These calculated values have been blurred a little, so none is exact

We ran approximate HSE06 on a missing sulfur atom beside chlorine on the sulfur site in zinc-blende ZnS in F-43m (remark: the host may rearrange around Cl_S–v_S(-1)) and found that its binding energy (Fermi level at the conduction band's bottom) is 0.96 eV.
When the nearest-neighbour pair of a vacancy on the O sublattice and N on the O sublattice in bixbyite Sc2O3 is calculated with approximate HSE06 (remark: N_O–v_O(+6) may not be converged), the stabilization energy of the pair in N_O(+4) + v_O(+2) → N_O–v_O(+6) is -1.86 eV.
We ran approximate HSE06 on a nearest-neighbor pair of a Li_i interstitial and Zn substituting for Ga in β-Ga2O3 in C2/m and found that its energy gain upon Zn_Ga(+1) + Li_i(+1) → Zn_Ga–Li_i(+2) is -0.1 eV.
We ran approximate HSE06 on substitutional Sn on the Ge site adjacent to one H atom in an interstitial position in germanium and found that its reaction energy gain for Sn_Ge(0) + H_i(-1) → Sn_Ge–H_i(-1) is 0.12 eV.
When the 1NN complex of one N atom in place of a host O atom with N on the O sublattice in monoclinic ZrO2 is calculated with approximate HSE06, the binding energy for all-neutral constituents is 1.59 eV.
When a single Be atom replacing In and substitutional Be on the In site on neighbouring sites in zinc-blende InP is calculated with approximate HSE06, the fixed-charge binding energy for Be_In(-1) + Be_In(-1) → Be_In–Be_In(-2) is -0.25 eV.
We ran approximate HSE06 on the first-neighbour pair formed by Zr substituting for La and a single Sr atom replacing La in hexagonal La2O3 (remark: the host may rearrange around Sr_La–Zr_La(+1); the host may rearrange around Sr_La(+1)) and found that its binding energy (positive if they attract) (Fermi level at the host's own trapped hole's level) is 0.3 eV.
We ran approximate HSE06 on F on O's site next to La on Hf's site in monoclinic HfO2 (remark: the host may rearrange around F_O–La_Hf(+2); the host may rearrange around La_Hf(+2)) and found that its binding energy (positive if they attract) (Fermi level at the host's own trapped hole's level) is 0.09 eV.
When fluorine substituting for sulfur beside substitutional chlorine on the sulfur sublattice in 2H-MoS2 in P63/mmc is calculated with approximate HSE06 (remark: Cl_S–F_S(+2) has its parts in two layers), the association energy for Cl_S(+1) + F_S(+1) → Cl_S–F_S(+2) is 0.08 eV.
We ran approximate HSE06 on substitutional Y on the Ca site immediately neighbouring an extra H atom between lattice sites in CaF2 in Fm-3m (remark: the host may rearrange around Y_Ca–H_i(-2); the host may rearrange around Y_Ca(-1)) and found that its binding energy evaluated at the conduction band's bottom is 0.14 eV.
We ran approximate HSE06 on a nearest-neighbor pair of an O atom occupying a N site and Li at a Ga site in wurtzite GaN and found that its binding energy for Li_Ga(-2) + O_N(+1) → Li_Ga–O_N(-1) is 1.93 eV.
When a complex of F replacing an O atom and a H interstitial in wurtzite BeO is calculated with approximate HSE06 (remark: some electrons of F_O–H_i(-4) may be the host's own; F_O–H_i(-4) may not be converged; some electrons of F_O(-3) may be the host's own), the fixed-charge binding energy for F_O(-3) + H_i(-1) → F_O–H_i(-4) is -0.18 eV.
We ran approximate HSE06 on the Si interstitial and the B-on-Si substitution on neighbouring sites in silicon and found that its binding energy with the Fermi level at the conduction band's bottom is 1.07 eV.
When one S atom in place of a host C atom with Ge on the C sublattice as its nearest neighbour in diamond (C) is calculated with approximate HSE06, the binding energy for all-neutral constituents is -0.12 eV.
We ran approximate HSE06 on an O atom occupying an As site paired with a Si_As substitution in zinc-blende GaAs and found that its reaction energy gain for O_As(+1) + Si_As(-1) → O_As–Si_As(0) is 0.19 eV.
We ran approximate HSE06 on a vacancy of O next to a vacancy of O in rhombohedral LaAlO3 in R-3c and found that its binding energy (positive if they attract) (Fermi level at mid-gap) is -0.31 eV.
When the nearest-neighbour pair of a single Ga atom replacing Al and a single Al vacancy in α-Al2O3 is calculated with approximate HSE06 (remark: Ga_Al–v_Al(+2) can rearrange into a lower defect; Ga_Al–v_Al can rearrange into a lower defect; v_Al(+2) can rearrange into a lower defect; the host may rearrange around v_Al(+2); v_Al can rearrange into a lower defect), the complex binding energy for total charge +2 is -0.13 eV.
We ran approximate HSE06 on the nearest-neighbour pair of P at a site normally held by Si and the N-on-O substitution in HfSiO4 in I41/amd and found that its pair binding energy for a Fermi level at mid-gap is 0.85 eV.
We ran approximate HSE06 on a complex of F substituting for O and a missing O atom in alpha-SnO and found that its binding energy when E_F lies at the conduction band's bottom is -0.07 eV.
We ran approximate HSE06 on Ge substituting for Si paired with Si replacing a C atom in 4H-SiC in P63mc (remark: Ge_Si–Si_C(0) can rearrange into a lower defect) and found that its neutral complex dissociation energy is -0.23 eV.
When C on B's site next to Mg on B's site in BN in F-43m is calculated with approximate HSE06, the binding energy (positive if they attract) (C_B(-1) + Mg_B(-1) → C_B–Mg_B(-2)) is 0.33 eV.
We ran approximate HSE06 on a Zr_Y substitution paired with Zr in place of one Y atom in cubic Y2O3 in Ia-3 and found that its binding energy for Zr_Y(+1) + Zr_Y(+1) → Zr_Y–Zr_Y(+2) is -0.52 eV.
When lanthanum on the strontium site next to sodium replacing a strontium atom in tetragonal SrTiO3 is calculated with approximate HSE06 (remark: sensitive to the host's soft mode; the perfect host can distort, which the reference lacks), the association energy for La_Sr(+1) + Na_Sr(-1) → La_Sr–Na_Sr(0) is -0.22 eV.
We ran approximate HSE06 on substitutional F on the O site as a nearest neighbour of the Al-on-Si substitution in orthorhombic Si2N2O (remark: the host may rearrange around F_O(0)) and found that its neutral complex dissociation energy is 5.19 eV.